Estimates, from a fitted model

Table. ML-estimated band gap [electron-volts].
GaAs0.84Sb0.16, 1.01
Ga5AgSn4Se8S7, 1.96
CuSbPbS2.13Se0.87, 1.10
SbSe0.06S0.94I, 1.86
Ge0.95O2Si0.05, 4.98
BiP3(SnO4)3, 3.46
Cu2GeSe2.1S0.9, 1.13
HfSe5, 0.71